Estimated by a model fitted to DFT

According to ML-r²SCAN+rVV10, LuS(100) on Sr2ZnN2(001) (remark: this method failed a lab check: work of separation) has a work of separation of 2.19 J/m². At the ML-r²SCAN+rVV10 level, Pt3Ge2(001) on Nb3Te(111) shows a work of separation of 3.29 J/m².